Surrogate-model predictions

Within ML-HSE06, the N_i defect and Be occupying one Hf site side by side in ferroelectric orthorhombic HfO2 (remark: shallow levels aren't counted) is found to have a -1/-2 thermodynamic level (from VBM) of 3.35 eV.

Within surrogate HSE06, Mo on the In sublattice directly beside Na on the In sublattice in bixbyite In2O3 (remark: shallow levels aren't counted) is found to have a thermodynamic +2/+1 level above the valence band of 0.15 eV.

The first-neighbour pair formed by Mn at a site normally held by Ga and the Fe-on-Ga substitution in beta-Ga2O3 (C2/m) was studied in surrogate HSE06 (remark: shallow levels aren't counted), where its energy of the +2/+1 transition above the valence band top equals 0.47 eV.

Within ML-estimated HSE06, the Hf_Ga-F_i complex in wurtzite GaN is found to have a binding energy of the pair in charge state 0 of 1.03 eV.

Within ML-estimated HSE06, N substituting for O as a nearest neighbour of As at a site normally held by O in α-quartz SiO2 is found to have an association energy for As_O(0) + N_O(0) → As_O–N_O(0) of 2.11 eV.

The Mn_i-Mn_i pair in α-Al2O3 was studied in estimated HSE06, where its binding energy (positive if they attract) (Mn_i(+2) + Mn_i(+3) → Mn_i–Mn_i(+5)) equals -1.42 eV.

Within estimated HSE06, a complex of a Cl atom occupying a S site and substitutional Ge on the Mo sublattice in 2H-MoS2 (P63/mmc) (remark: shallow levels aren't counted) is found to have a thermodynamic 0/-1 level above the valence band of 0.25 eV.

Within ML-estimated HSE06, P on La's site next to a vacancy of O in hexagonal La2O3 (P-3m1) is found to have a stabilization energy of the pair in P_La(0) + v_O(0) → P_La–v_O(0) of 0.71 eV.

The Ga_Ge substitutional defect with B on the Si sublattice as its nearest neighbour in zinc-blende SiGe (F-43m) (an ordered alloy) was studied in ML-estimated HSE06, where its binding energy (positive if they attract) (B_Si(-1) + Ga_Ge(-1) → B_Si–Ga_Ge(-2)) equals -0.5 eV.

Interstitial B diffusion in Y2O3 (Ia-3) (bixbyite, charge -1) was studied in surrogate HSE06, where its energy barrier for diffusion (excluding formation) equals 1.94 eV.

Te substituting for Si adjacent to interstitial Be in silicon was studied in estimated HSE06, where its fixed-charge binding energy for Te_Si(+1) + Be_i(0) → Te_Si–Be_i(+1) equals 0.73 eV.

As atom at an interstitial site carrying total charge +3 in zircon, ZrSiO4 was studied in ML-estimated HSE06, where its kinetic barrier to long-range diffusion equals 1.37 eV.

As in place of one Ga atom paired with Si in place of one Ga atom in crystalline InGaZnO4, with Ga and Zn ordered in rows was studied in surrogate HSE06, where its neutral complex dissociation energy equals 0.18 eV.

Within estimated r2SCAN, the +2 state of Mo(Zn) diffusing via V(Zn) in wurtzite ZnO is found to have a migration barrier of 2.02 eV.

Within ML-predicted HSE06, a Na_In substitution paired with an extra, interstitial C atom in zinc-blende InP (remark: shallow levels aren't counted) is found to have a -1/-2 thermodynamic level below the CBM of 0.02 eV.

The 0 state of interstitially diffusing Mn in HfSiO4 (zircon-type) was studied in ML-r2SCAN, where its migration energy equals 0.59 eV.

Within surrogate HSE06, the Y_Ca substitutional defect and substitutional S on the F site side by side in CaF2 (Fm-3m) is found to have a binding energy of the complex formed via S_F(0) + Y_Ca(+1) → S_F–Y_Ca(+1) of 0.31 eV.

Within ML-estimated HSE06, the Bi_C-Sc_Si pair in 4H-SiC (P63mc) is found to have a binding energy of the complex formed via Bi_C(-1) + Sc_Si(-1) → Bi_C–Sc_Si(-2) of 0.04 eV.

Within ML-HSE06, Y at a site normally held by Zr with Cu at a site normally held by Zr as its nearest neighbour in baddeleyite (ZrO2) is found to have a Fermi-level-dependent binding energy at mid-gap of -0.09 eV.

Within ML-predicted HSE06, a nearest-neighbor pair of a Cr interstitial and Cd replacing a Mg atom in rock-salt MgO (remark: shallow levels aren't counted) is found to have a thermodynamic charge transition level (+1/0) from the valence band of 4.92 eV.

Within ML-predicted HSE06, the Fe_Al-Li_Al complex in wurtzite AlN (remark: shallow levels aren't counted) is found to have a location of ε(+1/0) above the valence band edge of 0.5 eV.

Within surrogate r2SCAN, Nb on Ga moving with a neighbouring V_Ga with charge -2 in GaP (zinc-blende) is found to have a diffusion barrier of 2.14 eV.

Within surrogate HSE06, substitutional N on the B site paired with an extra Cl atom between lattice sites at nearest-neighbour distance in bulk hexagonal BN is found to have a binding energy (positive if they attract) (Fermi level at the conduction band's bottom) of 2.08 eV.

The Sn_Ge-Te_Ge pair in diamond-cubic Ge (Fd-3m) was studied in ML-HSE06, where its binding energy with pair and constituents neutral equals 0.06 eV.